Machine-learning estimates, not calculations

formula & system & functional & remark & +1/0 charge-state transition energy above the VBM [eV] \\
\hline
α-quartz SiO2 & Zn on Si's site next to interstitial O & surrogate HSE06 & shallow levels aren't counted & 1.18 \\